Approximate values from a learned model for real and hypothetical materials

Formula & Symmetry & Theory & Optical refractive index \\
\hline
tetragonal ZrSr2F8 & I-42m & ML-HSE & 1.469 \\
hexagonal AuAgCs2S2 & P6_3mc & ML-HSE & 2.04 \\
rhombohedral Ru3Ti2As2 & R3m & ML-r²SCAN & 5.17 \\
orthorhombic GaAsS4 & P222 & ML-HSE & 2.10 \\
triclinic V4MnCoO12 & P1 & ML-HSE & 2.04 \\
orthorhombic Pt2PbS4 & Pnma & ML-r²SCAN & 3.77 \\
Na2CaV2CoNiO9 & P2 & ML-HSE & 1.95 \\
monoclinic Al2Zn3S6 & Cm & ML-r2SCAN and r2SCAN+rVV10 & 2.23 \\
BiOF & P4/nmm & ML-HSE & 2.09 \\
monoclinic Sn2SeS3 & Cm & ML-HSE & 2.64 \\
LiErSe2 & R-3m & ML-HSE & 2.41 \\
triclinic Na2S2O7 & P-1 & ML-HSE & 1.489 \\
TlSr4PaO7 & P63mc & ML-r²SCAN & 2.02 \\
YMoO3 & R3c & ML-HSE & 2.21 \\
trigonal Sn2FeO3Br & P321 & ML-HSE & 2.28 \\
monoclinic Sm4Ge2O7Te3 & C2/c & ML-r2SCANh, of the electrons alone, at long wavelengths & 2.42 \\
triclinic VAs14PO40 & P1 & ML-r²SCAN & 1.89 \\
monoclinic Ni4KCs7O12 & P2_1/c & ML-r2SCAN+U and HSE06 & 1.83 \\
Bi2B4O9 & Pbam & ML-HSE06, of the electrons alone, at long wavelengths & 1.94 \\
monoclinic RhBCl5 & C2/c & ML-HSE & 1.88 \\
monoclinic TlTeO3 & P2_1/m & ML-HSE & 2.10 \\
cubic CdMg3S4 & P-43m & ML-r2SCAN, of the electrons alone, at long wavelengths & 2.02 \\
monoclinic Sr2TeZrO6 & C2/m & ML-r²SCAN & 2.21 \\
KBaMnUO6 & P4/nmm & ML-HSE06, of the electrons alone, at long wavelengths & 2.13 \\
trigonal Ga4Te3S & P3m1 & ML-r2SCAN, of the electrons alone, at long wavelengths & 2.85 \\
orthorhombic Ga2MgC2 & Cmce & ML-r²SCAN & 2.93 \\
tetragonal CuAlCo2Ta2 & I-42d & ML-r²SCAN & 4.86 \\
Hg3PSe4 & P222 & ML-r²SCAN & 3.10 \\
orthorhombic CdTl2Se2 & Ibam & ML-r2SCANh, of the electrons alone, at long wavelengths & 2.97 \\
monoclinic HfGa2Ba4TeO12 & C2/m & ML-r2SCAN, of the electrons alone, at long wavelengths & 2.06 \\
rhombohedral Ge3Pt2S3 & R-3 & ML-r²SCAN & 4.14 \\
orthorhombic TiGeO4 & P2_12_12 & ML-r²SCAN & 2.32 \\